Estimated by a model fitted to DFT

Formula, Case, Theory, Remark, Result
diamond cubic Si, interstitial Cu in the first coordination shell of an empty Si lattice site, surrogate HSE06, shallow levels aren't counted, +1/0 level relative to the VBM 0.23 eV
monoclinic HfO2, interstitial N atom and a single In atom replacing Hf side by side, ML-estimated HSE06, -, binding energy for all-neutral constituents 2.53 eV
corundum (Al2O3), "Ca in place of one Al atom paired with an extra, interstitial O atom", ML-estimated HSE06, shallow levels aren't counted, location of ε(+2/+1) above the valence band edge 0.36 eV
wurtzite AlN, S substituting N and migrating via a N vacancy [+4], ML-predicted HSE06, -, migration barrier 2.81 eV